1. BaCu2S4Ti (I222): ML-r2SCAN meta-GGA ρ 3.95 g/cm³
2. MgRh6GeCu3 (P-6m2): ML-r2SCAN meta-GGA density of states at the Fermi level 0.76 per eV per atom
3. B2InNb4S4Zr2 (C222): ML-vdW-DF-cx density of states at the Fermi level 0.316 per eV per atom
4. GaMnS7Y3 (P-1): ML-r2SCAN meta-GGA F_vib including zero-point energy at 50 K 36.8 meV per atom